# Values estimated by a neural network for materials that may not exist (not simulated directly)

We ran ML-r²SCAN on Mn2Fe15Pd4Pt4 [I4/mmm] and found that its plasma frequency is 4.53 eV.
We ran ML-r²SCAN on Ni$_{2}$As$_{2}$PdAu [R-3m] and found that its plasma frequency is 4.91 eV.